Estimates for ideal, clean interfaces

[estimated r²SCAN+rVV10] Fm-3m CaS (100)/I4/mmm Th2N2Te (103) interface: W_sep = 0.9 J m-2
[estimated r²SCAN+rVV10] I4/mmm NbPd3 (001)/I4/mmm Pa (110) interface: W_sep = 4.3 J m-2
[estimated r²SCAN+rVV10] Fm-3m Au(100) on Pnma Ca2SiO4(100) (remark: this method failed a lab check: work of separation): W_sep = 0.7 J m-2
[estimated r²SCAN+rVV10] P-62m TaN (11-20)/F-43m InAs (110) interface (remark: this method failed a lab check: work of separation): W_sep = 0.7 J m-2
[estimated r²SCAN+rVV10] P63/mmc Re (0001)/Fm-3m Co2MnAl (111) interface: W_sep = 5 J m-2
[estimated r²SCAN+rVV10] P63/mmc NbSe2 (0001)/Fm-3m Xe (110) interface (remark: this method failed a lab check: work of separation): W_sep = 0.2 J m-2
[estimated r²SCAN+rVV10] AgMg (110)/Hf-terminated orthorhombic perovskite-structured SrHfO3 (010) (remark: this method failed a lab check: a work of adhesion's change between two substrates): W_sep = 1.1 J m-2
[estimated r²SCAN+rVV10] Pnnm Pd2B (101)/Pm-3m LiTl (100) interface: W_sep = 2.3 J m-2
[estimated r²SCAN+rVV10] P4/mmm TiAl (001)/P-6m2 MoC (10-10) interface: W_sep = 7 J m-2
[estimated r²SCAN+rVV10] I4/mmm NbPd3 (001)/I-42d ZnSnP2 (110) interface (remark: this method failed a lab check: work of separation): W_sep = 2.8 J m-2
[estimated r²SCAN+rVV10] Ni (001)/orthorhombic perovskite-structured SrSnO3 (001) (remark: this method failed a lab check: a work of adhesion's change between two substrates): W_sep = 2.3 J m-2
[estimated r²SCAN+rVV10] P6/mmm NdGa2 (0001)/R-3m GaGeTe (0001) interface (remark: this method failed a lab check: work of separation): W_sep = 1.4 J m-2
[estimated r²SCAN+rVV10] Ca (111)/molybdenum disilicide-structured WSi2 (001) (remark: this method has passed no lab check, and failed one on pairs that react): W_sep = 2.8 J m-2
[estimated r²SCAN+rVV10] F-43m CuI (110)/F-43m InAs (100) interface: W_sep = 0.2 J m-2
[estimated r²SCAN+rVV10] Pnma PtSi (100)/C2/c LaNbO4 (010) interface (remark: this method failed a lab check: work of separation): W_sep = 1.1 J m-2
[estimated r²SCAN+rVV10] Fm-3m Cu(111) on Pm-3n V3Ge(110): W_sep = 4 J m-2
[estimated r²SCAN+rVV10] I4/mcm SrS2 (112)/I4/mmm Tb2O2Te (103) interface: W_sep = 0.9 J m-2
[estimated r²SCAN+rVV10] P4/mmm FePt(001) on Pm-3m TlBr(110) (remark: this method failed a lab check: work of separation): W_sep = 1.2 J m-2
[estimated r²SCAN+rVV10] P63/mmc Ti (10-11)/P6/mmm MgB2 (0001) interface: W_sep = 8 J m-2
[estimated r²SCAN+rVV10] Pnma ZrPtGe (100)/F-43m ZnSe (110) interface (remark: this method failed a lab check: work of separation): W_sep = 2 J m-2
[estimated r²SCAN+rVV10] I4/mmm Ba2ZnN2(110) on Pnnm CaBr2(010): W_sep = 0.6 J m-2